Surrogate-model predictions

Formula	Theory	Remark	W$_{sep}$ [J/m^2]
Im-3m Nb(110) on P4/nmm LaOF(101)	estimated r2SCAN+rVV10	this method failed a lab check: work of separation	1.22